Values estimated by a neural network for known or invented materials (not first-principles results).

Task: estimate the ML-HSE06 hybrid DFT result for N_Te in Ca3TeO6 (space group No. 14) (remark: further charges may be stable).
Answer: transition level above valence band (0/-1) 1.99 eV

Task: estimate the ML-HSE06 hybrid DFT result for N_Te in TeOS (space group No. 147) (remark: further charges may be stable).
Answer: transition level above valence band (0/-1) 0.53 eV

Task: estimate the ML-HSE06 hybrid DFT result for Al_Be in BeSnAs2 (space group No. 122) (remark: further charges may be stable).
Answer: transition level above valence band (0/-1) 1.50 eV

Task: estimate the ML-HSE06 hybrid DFT result for Gd_Na in Na6NCl3 (space group No. 73) (remark: further charges may be stable; 4f levels left out).
Answer: transition level above valence band (0/-1) 2.51 eV

Task: estimate the ML-r²SCAN with HSE06 band edges result for W_Ta in 6H-Ba4Ta2O9 (space group No. 176) (remark: further charges may be stable).
Answer: transition level above valence band (0/-1) 4.58 eV

Task: estimate the ML-r²SCAN+rVV10 with HSE06 band edges result for N_Se in Cd2ZnTe2Se (space group No. 36) (remark: further charges may be stable).
Answer: transition level above valence band (0/-1) 0.02 eV

Task: estimate the ML-HSE06 hybrid DFT result for Br_Se in BiAl2Se4 (space group No. 126) (remark: further charges may be stable).
Answer: transition level above valence band (0/-1) 2.49 eV

Q: What does ML-DD-RSH-CAM give for I_Se in Cu2MgSnSe2S2 (space group No. 5) (remark: further charges may be stable)?
A: The transition level above valence band (0/-1) is 1.78 eV.

Q: What does ML-r²SCAN+rVV10 with HSE06 band edges give for Bi_Se in BiAlSeCl4 (space group No. 82) (remark: further charges may be stable)?
A: The transition level above valence band (0/-1) is 1.92 eV.

Q: What does ML-HSE06 hybrid DFT give for Cu on Ge's site in PdGeO4 (space group C2/m) (remark: further charges may be stable)?
A: The transition level above valence band (0/-1) is 1.48 eV.

Q: What does ML-HSE06 hybrid DFT give for B_Ge in Ba2GeO4 (space group No. 14) (remark: further charges may be stable)?
A: The transition level above valence band (0/-1) is 1.61 eV.

Q: What does ML-DD-RSH-CAM give for N_O in Li2CaGeO4 (space group No. 121) (remark: further charges may be stable)?
A: The transition level above valence band (0/-1) is 4.47 eV.

Q: What does ML-r²SCAN with HSE06 band edges give for N_O in Li3VO4 (space group No. 217) (remark: further charges may be stable)?
A: The transition level above valence band (0/-1) is 1.99 eV.

Task: estimate the ML-r²SCAN with HSE06 band edges result for Au_Ge in Ge2NbO6 (space group No. 12) (remark: further charges may be stable).
Answer: transition level above valence band (0/-1) 1.06 eV

Q: What does ML-HSE06 hybrid DFT give for V_S in Ag6Bi4Sb2Te9S3 (space group No. 2) (remark: further charges may be stable)?
A: The transition level above valence band (0/-1) is 0.53 eV.

Q: What does ML-HSE06 hybrid DFT give for Hf on Si's site in MgSiAs2 (space group I-42d) (remark: further charges may be stable)?
A: The transition level above valence band (0/-1) is 1.90 eV.

Task: estimate the ML-r²SCAN with HSE06 band edges result for V_P in CdSiP2 (space group No. 122) (remark: further charges may be stable).
Answer: transition level above valence band (0/-1) 1.07 eV

Q: What does ML-r²SCAN+rVV10 with HSE06 band edges give for Al_Ge in Cd2SnGeAs4 (space group No. 82) (remark: further charges may be stable)?
A: The transition level above valence band (0/-1) is 0.01 eV.

Q: What does ML-HSE06 hybrid DFT give for N_O in La2O3 (space group No. 206) (remark: further charges may be stable)?
A: The transition level above valence band (0/-1) is 2.23 eV.

Task: estimate the ML-r²SCAN+rVV10 with HSE06 band edges result for V_Se in CaSe (space group No. 216) (remark: further charges may be stable).
Answer: transition level above valence band (0/-1) 3.94 eV

Task: estimate the ML-HSE06 hybrid DFT result for Al on Si's site in SiC (space group P3m1) (remark: further charges may be stable).
Answer: transition level above valence band (0/-1) 0.31 eV

Q: What does ML-r²SCAN with HSE06 band edges give for Na_Ca in CaF2 (space group No. 225) (remark: further charges may be stable)?
A: The transition level above valence band (0/-1) is 2.37 eV.

Q: What does ML-r²SCAN with HSE06 band edges give for Mg_Sc in Sc2O3 (space group No. 12) (remark: further charges may be stable)?
A: The transition level above valence band (0/-1) is 0.74 eV.

Task: estimate the ML-r²SCAN+rVV10 with HSE06 band edges result for Cr_Li in Li3PaGe2Se6 (space group No. 12) (remark: further charges may be stable).
Answer: transition level above valence band (0/-1) 1.42 eV